# Approximate values from a learned model

1. solid solution of gallium in palladium at a temperature of 700 K: ML-r2SCAN meta-GGA Gibbs energy of GB segregation -0.25 eV
2. solid solution of nickel in molybdenum at a temperature of 800 K: ML-r2SCAN meta-GGA Gibbs energy of GB segregation -1.19 eV
3. solid solution of titanium in copper at a temperature of 700 K: ML-r2SCAN meta-GGA Gibbs energy of GB segregation -0.43 eV
4. solid solution of bismuth in ruthenium at a temperature of 900 K: ML-r2SCAN meta-GGA Gibbs energy of GB segregation -1.02 eV
5. thallium in hexagonal close-packed cobalt at 650 K: ML-r2SCAN meta-GGA Gibbs energy of GB segregation -0.82 eV
6. solid solution of gallium in silver at a temperature of 650 K: ML-r2SCAN meta-GGA Gibbs energy of GB segregation -0.19 eV
7. solid solution of boron in palladium at a temperature of 800 K: ML-r2SCAN meta-GGA Gibbs energy of GB segregation -0.30 eV
8. solid solution of indium in iridium at a temperature of 550 K: ML-r2SCAN meta-GGA Gibbs energy of GB segregation -0.80 eV